ML estimates for real and hypothetical materials

When Ag2 Al4 Ga3 Se12 Tl1 in P21 (T = 300 K) is calculated with ML-r2SCAN, the isotope-pure lattice thermal conductivity (LTC) is 0.43 W/(m·K).
When Al2 S1 Se1 Te1 in Cc (T = 300 K) is calculated with ML-r²SCAN+rVV10, the isotope-pure lattice thermal conductivity (LTC) is 5.5 W/(m·K).